The following values are all machine-learning estimates of the named functional's results, rather than calculations or measurements. Some random noise has been added.

The ML-estimated r2SCAN+rVV10 number for the interfacial work of separation (both surfaces relaxed, impurity retained by the one that binds it more strongly) of an overlayer of Sn(100) on V-terminated 211 MAX-type V2AlC(0001) with 10.4 atoms/nm² of C at the buried interface (remark: this method has passed no lab check, and failed one on pairs that react) is 1.51 J/m^2.
In this work, the relaxed separation work (lower of the values for leaving the impurity on the film or on the substrate) for the In(101)-on-Al2O3(100) (β-gallia type) interface carrying an amount of N equivalent to 1.07 ML (remark: this method failed a lab check: a work of adhesion's change between two substrates) at the ML-estimated r2SCAN+rVV10 level is 0.47 J/m^2.
Result for the Zr_i–Ni_i center in alpha-aluminum oxide, ML-estimated hybrid DFT (HSE06) level, E_bind for neutral defects (positive means attraction): 1.5 eV.
For a substitutional Bi atom sitting between the ZrZn film and the Ge(110) surface (remark: an idealized interface), we find the ML-estimated DFT (r2SCAN) segregation energy (final minus initial energy as the dopant leaves the semiconductor interior for the best interface site) to be -2.06 eV.
For Be on the Si sublattice at the junction of amorphous Ga0.9Al0.1O1.5 and Si(001) (remark: an idealized interface; a learned potential made the glass), the interfacial dopant segregation energy at the ML-estimated DFT (r2SCAN) level of theory is about -0.19 eV.
Density functional theory with ML-estimated DFT (r2SCAN) puts the bulk-to-interface segregation energy for the Hf_i defect at the interface of Tm on SiGe(001) (remark: an idealized interface) at -2.1 eV.
System: Pt on Si's site next to interstitial Li in diamond cubic Si (Fd-3m); functional: ML-estimated hybrid DFT (HSE06); binding energy of the complex (neutral defects, energy released on pairing): 1.7 eV.
Next is Be on Ge's site next to interstitial Li in diamond-cubic Ge (Fd-3m), where ML-estimated hybrid DFT (HSE06) puts the binding energy of the complex (energy cost of separating the pair) for neutral pair from neutral constituents at 1.4 eV.
We consider C occupying one Si site placed at the HfGe-on-Si(110) interface (remark: an idealized interface), for which the ML-estimated DFT (r2SCAN) dopant segregation energy (positive if the dopant prefers the semiconductor interior to every interface site) is -1.73 eV.
Using ML-estimated hybrid DFT (HSE06), we find that the E_bind (energy cost of separating the pair) for neutral defects for interstitial C next to interstitial Sc in zinc-blende SiGe (F-43m, an ordered alloy) is 1.89 eV.
Here the full dissociation energy (cost of separating the cluster into a vacancy and individual dopants, all neutral) for a vacancy with three Be and one Mg on neighbouring lattice sites in diamond cubic Si (Fd-3m) is given by ML-estimated hybrid DFT (HSE06) as 5.87 eV.
Modelling a single C interstitial at the interface of GdSi (FeB type) on Si(110) (remark: an idealized interface) with ML-estimated DFT (r2SCAN), one finds that the minimum segregation energy (interface minus semiconductor interior, at the most favourable site) is about -3.2 eV.
